Machine-learning estimates, not calculations

We ran surrogate HSE06 on a nearest-neighbor pair of Sr in place of one Al atom and Li substituting for Al in corundum (Al2O3) (remark: shallow levels aren't counted) and found that its location of ε(0/-1) above the valence band edge is 1.55 eV. When migration of interstitial Sc in HfO2 (Pca21) (polar orthorhombic, charge +1) is calculated with ML-predicted r2SCAN, the kinetic barrier to long-range diffusion is 2.38 eV. We ran surrogate r2SCAN on substitutional Cl on the C sublattice diffusing with a C vacancy in charge state -2 in SiC (4H) and found that its activation energy for migration is 3.69 eV. We ran ML-predicted HSE06 on the Ca_Al substitutional defect paired with one Na atom in an interstitial position at nearest-neighbour distance in wurtzite AlN (P63mc) and found that its binding energy at E_F = the valence band's top is 0.01 eV.